Learned estimates of DFT results for real and hypothetical materials:

ML-r²SCAN+rVV10 run on I41/amd WB(001) on P-3m1 CaMg2N2(0001) (remark: this method failed a lab check) finished: W_sep = 1.55 J/m2
ML-r2SCAN run on Pd5NiCoFe (space group No. 224) finished: modulus of rigidity = 68 GPa
ML-r2SCAN run on Sc6AsP3S2 (space group No. 12) finished: compression modulus = 100 GPa
ML-r²SCAN+U run on MoTiLiO4 (space group No. 63), Ti–Mo exchange defect, charge: 0 finished: total energy change on exchanging the positions of two nearby atoms = 0.58 eV
ML-r2SCAN run on Gd4YIn3O12 (space group No. 6) finished: low-frequency dielectric constant = 23.3
ML-r²SCAN+rVV10 run on La4SbAs3 (space group No. 65) finished: heat of formation = -1.75 eV atom⁻¹
ML-r2SCAN run on amorphous Ta77Al23 oxynitride with 14% N (remark: a learned potential made the glass) finished: ε_s = 17.4
ML-r²SCAN+rVV10 run on Al2O3-doped SiO2 glass (23.5 mol% Al2O3) (remark: a learned potential made the glass) finished: formation energy = -3.01 eV atom⁻¹
ML-r2SCAN run on CaIn2ZrO6 (space group Cc) finished: electron band mass = 0.40 m₀
ML-r2SCAN run on AgAlGeTe4 (space group I-4) finished: high-frequency relative permittivity = 10.1
ML-HSE06 run on ZnHgTe2 (112) (space group No. 115), from the bulk band edges finished: ionization potential = 5.37 eV
ML-r²SCAN with HSE06 band edges run on Sn on ZnO(0001) (remark: this method failed a lab check) finished: Schottky barrier Φ_n = -0.18 eV
ML-RPBE run on TaNi4P2 (space group P42/mnm), (100) surface finished: DFT-RPBE adsorption energy E_ads of N = -0.83 eV
ML-r²SCAN with hybrid band edges run on amorphous Ca0.8Ga0.2O1.1 on Si (remark: a learned potential made the glass; this method failed a lab check) finished: conduction-band offset ΔE_c (Ca0.8Ga0.2O1.1 relative to Si) = 1.01 eV
ML-r²SCAN+rVV10 with HSE06 band edges run on molybdenum diselenide (space group No. 194), lithium in an interstitial position (Li_i), optimal growth conditions for forming the defect (remark: further charges may be stable) finished: formation energy ΔE_f with the Fermi level at the center of the bandgap = 0.82 eV
ML-r2SCAN run on Au3PdZr2 (space group No. 36) finished: ρ(300 K) = 39.2 μΩ-cm